Approximate values: calculated results with some random noise added.

For the energy relative to the main interface site (in place of Si, in the interior of Si) of Zn in place of Ge or Si at the interface of Si0.5Ge0.5 on Si(110) (1.19×10¹⁴ per cm²) (remark: the alloy is an ordered stand-in), approximate r2SCAN yields about 0.42 eV.
The predicted energy relative to the main interface site (as an interstitial, in the interior of Si) for Li as an interstitial at the interface of Si on Si0.75Ge0.25(001) (1.66×10¹⁴ per cm²) (remark: the alloy is an ordered stand-in), using approximate r2SCAN, is 0.00 eV.
The energy relative to the main interface site (in place of Ga, in the interior of GaN) for a substitutional Al impurity (Ga or In site) at the In0.25Ga0.75N/GaN(0001) interface (2.85 × 10¹⁴ atoms per square centimeter), according to approximate HSE06, is about 0.02 eV.
Entry for a substitutional Mg impurity (Al or Ga site) at the Al0.25Ga0.75As/GaAs(001) interface (1.56 × 10¹⁴ atoms per square centimeter): approximate HSE06 energy relative to the main interface site (in place of Ga, in the interior of GaAs) = about -0.04 eV.
In approximate HSE06, the energy relative to the main interface site (as an interstitial, in the interior of Si0.75Ge0.25) associated with interstitial lithium at the interface of Si0.75Ge0.25 grown on (001)-oriented silicon (1.69 × 10¹⁴ atoms per square centimeter) (remark: the alloy is an ordered stand-in) is -0.03 eV.
Modelling C replacing As at the interface between In0.25Ga0.75As and the GaAs(001) substrate (1.56 × 10¹⁴ atoms per square centimeter) with approximate r2SCAN, one finds that the energy relative to the main interface site (in place of As, in the fourth atomic layer of GaAs) is about 0.08 eV.
For Sb in place of Ge at the interface of GaAs on Ge(001) (1.55×10¹⁴ per cm²), approximate r2SCAN gives the energy relative to the main interface site (in place of Ge, in the first atomic layer of Ge) as 0.21 eV.
Result for interstitial fluorine at the interface of germanium grown on (110)-oriented silicon (1.59 × 10¹⁴ atoms per square centimeter), approximate HSE06 level, energy relative to the main interface site (as an interstitial, in the interface): 0.00 eV.
Q: What is the approximate r2SCAN energy relative to the main interface site (in place of Si, in the first atomic layer of Si) for Ge_Si at the GaP/Si(001) heterointerface (1.69 × 10¹⁴ atoms per square centimeter)? A: about 0.2 eV.
The approximate HSE06 number for the energy relative to the main interface site (as an interstitial, in the interior of Si) of interstitial hydrogen at the interface of germanium grown on (001)-oriented silicon (1.69 × 10¹⁴ atoms per square centimeter) is 0.09 eV.
Approximate r2SCAN energy relative to the main interface site (in place of Ga, in the interior of GaAs) for Be in place of Ga or In at the interface of In0.5Ga0.5P on GaAs(001) (1.56×10¹⁴ per cm²): 0.03 eV.
The approximate r2SCAN value of the energy relative to the main interface site (in place of Si, in the fifth atomic layer of Si) for Zn incorporated on Ge or Si sites at the boundary between the Si0.75Ge0.25 layer and the underlying Si(110) (1.19 × 10¹⁴ atoms per square centimeter) (remark: the alloy is an ordered stand-in) is about 0.2 eV.
For F_i at the Al0.5Ga0.5As/GaAs(001) heterointerface (1.56 × 10¹⁴ atoms per square centimeter), we find the approximate r2SCAN energy relative to the main interface site (as an interstitial, in the interior of Al0.5Ga0.5As) to be 0.04 eV.
Question: For F as an interstitial at the interface of Ge on Si(001) (1.69×10¹⁴ per cm²), what is the energy relative to the main interface site (as an interstitial, in the interior of Si) in approximate r2SCAN? Answer: about 0.17 eV.
If you need the energy relative to the main interface site (in place of Ga, in the interior of GaAs) for Sc in place of Ga or In at the interface of In0.25Ga0.75As on GaAs(001) (1.56×10¹⁴ per cm²), approximate r2SCAN gives about 0.28 eV.
